# Output of a DFT surrogate for known or invented materials (not simulated directly)

At the ML-DFT (r2SCAN) level, CaY2PdO5 (space group C2, no. 5) shows a predicted bandgap energy of 2.04 eV. According to an ML model of a dielectric-dependent hybrid + SOC, the SrHf0.5Ti0.5O3/K0.5Na0.5SbO3 interface, (001) orientation, at the in-plane lattice constant of KTaO3 (remark: this method failed a lab check) has a valence band step from K0.5Na0.5SbO3 to SrHf0.5Ti0.5O3 of 0.32 eV.